Rough figures, taken from calculations and perturbed at random.

Property: valence band step from HfSe2 to BiClTe; system: the 2D heterostructure HfSe2/BiClTe (remark: this method failed a lab check: barrier for holes); approximate r2SCAN+rVV10 with HSE06 band edges value: about -0.2 eV.
For the (+1/0) CTL above the VBM of the carbon–arsenic complex (C_{i}–As_{Si}) in 4H-CSi, approximate HSE06 yields about 1.5 eV.
For the binding energy of the complex (isolated defects minus complex) for neutral defects for the zinc–sulfur complex (Zn_{Si}–S_{Si}) in c-Si, the approximate HSE06 value is about 3.04 eV.
Approximate r²SCAN predicts the E_mig for 3D diffusion for N migration by the vacancy mechanism in GeO2 (P42/mnm, rutile, on O's site, paired with a vacancy of O, charge +1) to be about 2.8 eV.
Note on Cd on Ga's site next to a vacancy of Ga in wurtzite GaN (P63mc) (remark: Cd_Ga–v_Ga(+2) can rearrange into a lower defect; the host may rearrange around Cd_Ga–v_Ga(+2); Cd_Ga–v_Ga(+1) can rearrange into a lower defect; the host may rearrange around Cd_Ga–v_Ga(+1); Cd_Ga–v_Ga can rearrange into a lower defect): (+2/+1) CTL above the VBM with approximate HSE06 is about 0.33 eV.
According to approximate HSE06, the binding energy of the complex (isolated defects minus complex) for (Ca_{Ga}–Ge_{Ga})^{0} formed from Ca_{Ga}^{-1} + Ge_{Ga}^{+1} for the germanium–calcium complex (Ge_{Ga}–Ca_{Ga}) in monoclinic Ga2O3 equals about 0.6 eV.
According to approximate r2SCAN+rVV10, the W_sep for Fm-3m Na2S(110) on I-42m Cu2CdSnTe4(001) equals 0.72 J m-2.
This section concerns a BaNiO3 (10-10)/LaCrO3 (110) stack, whose valence band step from LaCrO3 to BaNiO3 in approximate r2SCAN+rVV10 with HSE06 band edges is about -0.76 eV.
Result for Au2O3 (110)/BaCu2O2 (001), approximate r2SCAN+rVV10 level, W_sep: about 2.91 J m-2.
For Sc in place of Al or Ga at the interface of Al0.25Ga0.75N on GaN(0001) (2.85×10¹⁴ per cm²), we find the approximate HSE06 energy of segregation to the interface from within Al0.25Ga0.75N to be about 0.10 eV.
The (0/-1) CTL above the VBM obtained with approximate HSE06 for the calcium–carbon complex (Ca_{Hf}–C_{O}) in monoclinic HfO2 is about 3.41 eV.
Based on approximate HSE06, the interfacial segregation energy (Ge bulk reference) for the GaAs/Ge(110) heterojunction with Zn replacing an interfacial Ge atom (1.46×10¹⁴ per cm²) is estimated at -0.18 eV.
In the case of the tungsten–phosphorus complex (W_{Mo}–P_{S}) in molybdenite (MoS2) (P63/mmc, #194), the binding energy of the complex (isolated defects minus complex) for neutral defects from approximate HSE06 is -0.5 eV.
